1. amorphous Ag70Na30 oxide: ML-r2SCAN (remark: a learned potential made the glass) static dielectric constant 15.1
2. amorphous 72.6SiO2·16.6Y2O3·10.8Ta2O5: an ML model of a learned potential density 3.95 g/cm³
3. palladium(001) coating on molybdenum monoboride (112): ML-r2SCAN+rVV10 (remark: this method failed a lab check) work of separation 4.28 J/m²
4. BiAlS3 in Pnma, (010) surface: ML-r2SCAN+rVV10 ionization energy 5.88 eV
5. monoclinic BiTa3O9 in P2_1/m, No. 11, (10-2) facet, from the bulk band edges: ML-r2SCAN ionization energy 7.44 eV
6. PtSnS4 in P-3m1: ML-HSE06+D3 predicted band gap 1.71 eV
7. tetragonal Zr5AgSb3 in I4mm, No. 107: ML-r2SCAN bulk modulus 115 GPa
8. monoclinic LiAsSb in C2/m, No. 12, (100) facet: an ML model of the study of adsorption in HSE06+D4 (starting from r2SCAN+rVV10's structures) adsorption energy of H by HSE06+D4 0.55 eV
9. tantalum diselenide/bismuth oxybromide monolayer: ML-r2SCAN+rVV10 with HSE06 band edges (remark: this method failed a lab check) electron barrier 0.73 eV
10. Mo2Cu3 in P4/nmm, (102) surface: ML-r2SCAN adsorption energy of F by r2SCAN -1.65 eV
11. tetragonal Ag2CdSnTe4 in I-42m, No. 121: ML-r2SCAN+rVV10 mean lattice thermal conductivity with one isotope of each element at 300 K by the Boltzmann equation in r2SCAN 0.99 W/(m K)
12. Ca3HfZr2N6 in C2/m, Sc on Hf's site, in the growth that favours it most: ML-r2SCAN with HSE06 band edges (remark: further charges may be stable) formation energy with Fermi level in mid gap 0.71 eV